Estimated by a model fitted to DFT

surrogate HSE06 predicts that zinc in place of one lanthanum atom beside titanium at a lanthanum site in hexagonal La2O3 has a stabilization energy of the pair in Ti_La(-1) + Zn_La(-3) → Ti_La–Zn_La(-4) of 0.17 eV.

ML-predicted HSE06 predicts that an O interstitial beside Y substituting for Hf in monoclinic HfO2 has a binding energy of the -3 complex of -0.07 eV.

ML-HSE06 gives a complex of calcium in place of one scandium atom and a selenium atom occupying an oxygen site in bixbyite Sc2O3 (remark: shallow levels aren't counted) a transition level above valence band (+1/-1) of 2.06 eV.

ML-estimated HSE06 gives substitutional C on the O site adjacent to Br on the O sublattice in cuprite Cu2O an energy lowering upon pairing, Br_O(0) + C_O(-1) → Br_O–C_O(-1) of 0.7 eV.

ML-predicted HSE06 gives a complex of a Fe atom at an interstitial site and a Fe interstitial in diamond cubic Si [Fd-3m] an equilibrium binding energy at the valence band's top of 0 eV.

ML-HSE06 predicts that substitutional Al on the O sublattice next to a F atom occupying an O site in alpha-Al2O3 [R-3c] (remark: shallow levels aren't counted) has an energy of the +2/+1 transition above the valence band top of 3.93 eV.

surrogate HSE06 gives the Zr-on-Ga substitution and Mn on the Ga sublattice side by side in β-Ga2O3 (remark: shallow levels aren't counted) a thermodynamic +2/+1 level above the valence band of 1.32 eV.

surrogate HSE06 predicts that Ge on Si's site next to interstitial Cu in alpha-quartz SiO2 [P3221] has a binding energy (positive if they attract) (Ge_Si(0) + Cu_i(+2) → Ge_Si–Cu_i(+2)) of 0.04 eV.

ML-predicted HSE06 predicts that an iron atom occupying a silicon lattice site complexed with a vanadium interstitial in β-trisilicon tetranitride (remark: shallow levels aren't counted) has a transition level above valence band (+1/0) of 2.12 eV.

ML-HSE06 gives a nearest-neighbor pair of zirconium on the cerium site and aluminum on the cerium site in fluorite CeO2 (remark: shallow levels aren't counted) an energy of the +1/-1 transition above the valence band top of 0.97 eV.

estimated HSE06 gives an extra C atom between lattice sites immediately neighbouring the Mg_Sn substitutional defect in rutile SnO2 (remark: shallow levels aren't counted) a transition level for +2/0 relative to the VBM of 2.72 eV.

ML-HSE06 predicts that F migration by the interstitial mechanism in GaN [P63mc] (wurtzite, charge +1) has a migration barrier of 2.34 eV.